Surrogate-model predictions

Crystal & Functional & Remark & Ideal work of separation [J m⁻²] \\
\hline
Fm$\bar{3}$m Fe$_3$Al(110)/Ia$\bar{3}$ Mg$_3$P$_2$(110) & estimated r²SCAN+rVV10 & this method failed a lab check: work of separation & 2 \\
I4/mcm CuAl$_2$(101)/Im$\bar{3}$m Cr(100) & estimated r²SCAN+rVV10 & - & 3.09 \\
C2/c Cu$_6$Sn$_5$(001)/Pm$\bar{3}$m CuAu$_3$(110) & estimated r²SCAN+rVV10 & - & 2.43 \\
LaPO$_4$(001) covered by Li(110) & estimated r²SCAN+rVV10 & this method failed a lab check: a work of adhesion's change between two substrates & 1.1 \\
Pm$\bar{3}$m ZrRh$_3$(111)/Fd$\bar{3}$m Ge(100) & estimated r²SCAN+rVV10 & this method failed a lab check: work of separation & 3.01 \\
Fd-3m PrMg2(111) on Fm-3m CaTe(100) & estimated r²SCAN+rVV10 & this method failed a lab check: work of separation & 0.79 \\
Pnma HfSi(210)/Pnma Ni$_2$Ge(100) & estimated r²SCAN+rVV10 & - & 2.89 \\
Fm-3m ThP(100) on Immm V3B4(001) & estimated r²SCAN+rVV10 & - & 3.49 \\
R$\bar{3}$m PtCoO$_2$(01$\bar{1}$2)/Cmcm TaB(001) & estimated r²SCAN+rVV10 & - & 3.55 \\
Pm$\bar{3}$m ScRh$_3$(100)/R$\bar{3}$c Zr$_3$O(10$\bar{1}$1) & estimated r²SCAN+rVV10 & - & 4.88 \\
Fm$\bar{3}$m TiC(100)/R$\bar{3}$m AgScO$_2$(0001) & estimated r²SCAN+rVV10 & this method failed a lab check: work of separation & 1.85 \\
P6$_3$/mmc Tc(0001)/I$\bar{4}$3d Y$_2$C$_3$(110) & estimated r²SCAN+rVV10 & - & 2.73 \\
I4/mmm Na$_2$HgO$_2$(001)/I4$_1$/amd ScVO$_4$(110) & estimated r²SCAN+rVV10 & - & 0.37 \\
Fm-3m Ca(100) on P4mm BaTiO3(110) & estimated r²SCAN+rVV10 & this method failed a lab check: work of separation & 1.73 \\
P6$_3$/mmc NiAs(10$\bar{1}$1)/R$\bar{3}$m MgCN$_2$(01$\bar{1}$2) & estimated r²SCAN+rVV10 & this method failed a lab check: work of separation & 0.75 \\
Pnma SrCaGe(001)/R$\bar{3}$c GaF$_3$(0001) & estimated r²SCAN+rVV10 & - & 2.75 \\
Y$_2$SiO$_5$(001) covered by Sn(100) & estimated r²SCAN+rVV10 & this method failed a lab check: a work of adhesion's change between two substrates & 0.64 \\
Pm$\bar{3}$m HoHg(110)/Cmcm InPO$_4$(010) & estimated r²SCAN+rVV10 & this method failed a lab check: work of separation & 2.72 \\
Fm$\bar{3}$m Ni(100)/I$\bar{4}$2d CuBS$_2$(101) & estimated r²SCAN+rVV10 & this method failed a lab check: work of separation & 2.66 \\
TaN-terminated Ta$_2$N(11$\bar{2}$1) covered by CuPd(110) & estimated r²SCAN+rVV10 & this method has passed no lab check, and failed one on pairs that react & 3.94 \\
C2/m Ga$_4$GeO$_8$(001)/F$\bar{4}$3m CdS(110) & estimated r²SCAN+rVV10 & - & 0.49 \\
P4$_2$/mnm IrO$_2$(100)/Cc Cu$_2$GeS$_3$(010) & estimated r²SCAN+rVV10 & this method failed a lab check: work of separation & 1.69 \\
R$\bar{3}$m KErS$_2$(0001)/Fm$\bar{3}$m Li$_2$S(111) & estimated r²SCAN+rVV10 & - & 0.41 \\
I41md TaAs(103) on Cmcm Pd3Te2(021) & estimated r²SCAN+rVV10 & - & 1.87 \\